Estimates, from a fitted model

Columns: ML-estimated formation enthalpy [eV per atom]; ML-estimated highest phonon frequency [wavenumbers]; ML-estimated thermal conductivity [W/(cm K)]; ML-estimated coefficient of linear thermal expansion [10⁻⁶ K⁻¹]
Li₃N₅ | -0.19 1900 0.062 38.5
cubic SRu₂ (space group Fd-3m) | -0.26 400 0.08 9.4
KGeN | -0.29 700 0.042 18.8
PCoS4 | -0.41 600 0.043 14.1
Li₃LaH₆ | -0.51 1300 0.030 22.9
Cu₇In | -0.03 250 1.6 16.5
S5As3 | -0.17 400 0.021 28.6
La₂Co₂SnS₇ | -1.37 370 0.011 13.1
FeIO | -1.05 580 0.044 17.4
Ge₂Mn | -0.07 260 0.11 18.3
Sb₈S₉ | -0.28 310 0.014 19.8
lithium trititanate (Li₂Ti₃O₇) | -3.10 830 0.036 13.5
LiLu₂AuF₁₀ | -3.21 650 0.013 15.9
K₂La₂SiF₁₂ | -3.93 660 0.016 20.1
Ag₃PS₃ | -0.23 500 0.0037 16.4
LaI₁₁ | -0.56 190 0.0050 36.1